Approximate values: calculated results with some random noise added.

Question: For the Li_Zn–S_O center in wurtzite zinc monoxide (P63mc) (remark: a level of Li_Zn(0) may be missing; Li_Zn probably holds its hole too weakly here), what is the pair binding energy for neutral pair from neutral constituents (positive means attraction) in approximate HSE06? Answer: about 0.25 eV.
Approximate r2SCAN+rVV10 with HSE06 band edges puts the band offset CBM(GaS) − CBM(SbI3) for GaS on SbI3 at 0.32 eV.
Within the approximate r2SCAN approximation, the solute segregation energy at the strongest trapping site for the Cu host with Rh solute at T = 750 K takes the value -0.19 eV.
Next is the Sb dopant occupying Si site 3 in plane 1 of an amorphous Co0.50Si0.50 contact to Si (4 Co and 2 Si nearest neighbors, sample 2), where approximate r2SCAN (VASP, relaxed, k points: 4, spin orbit: False) puts the bulk-to-site segregation energy at about -1.1 eV.
With exchange and correlation described by approximate HSE06 + SOC, the band offset VBM(GaAs) − VBM(GaAs0.6875P0.3125) for GaAs/GaAs0.6875P0.3125 on AlAs(001) is about -0.02 eV.
For reference, the approximate r2SCAN+rVV10 ideal work of separation (unrelaxed) for the titanium disulfide/WSSe monolayer (S side down) junction is 0.4 J/m2.
Density functional theory with approximate r2SCAN+rVV10 with HSE06 band edges puts the band offset VBM(BN) − VBM(CuInS2) for a film of boron nitride (0001) (P63/mmc) on copper indium sulfide (101) (I-42d) at about -1.21 eV.
Approximate r2SCAN with HSE06 band edges n-type barrier height for the ScAg4/6H-SiC(0001) metal-semiconductor junction (remark: this method failed its lab check): about 1.08 eV.
If you need the E(0/-2) - E_VBM for the In_Ga–O_i center in beta-gallium sesquioxide, approximate HSE06 gives 2.69 eV.
Here the E(0/-2) - E_VBM for Sc on Ti's site next to Sc on Ti's site in tetragonal SrTiO3 (I4/mcm) (remark: sensitive to the host's soft mode; the perfect host can distort, which the reference lacks) is given by approximate r2SCAN as -0.63 eV.
We report the approximate PBE0 E(-2/-3) - E_VBM for the Mg_Al–V_Al center in sapphire (aluminum(III) oxide) (remark: Mg_Al–v_Al can rearrange into a lower defect) as 2.59 eV.
Based on approximate r2SCAN, the segregation energy from bulk Si for B in place of Ge or Si at the interface of Si0.75Ge0.25 on Si(110) (1.19×10¹⁴ per cm²) (remark: the alloy is an ordered stand-in) is estimated at about -0.1 eV.
We consider the Al_Si–Cl_C center in 4H-carborundum, for which the approximate HSE06 acceptor ionization energy (0/-1) is 2.86 eV.
The short answer is that the approximate HSE06 + SOC band offset CBM(Si0.25Ge0.75) − CBM(Ge0.90625Sn0.09375) for the interface of Ge0.90625Sn0.09375 with Si0.25Ge0.75, pseudomorphic on Ge(110) is about 0.07 eV.
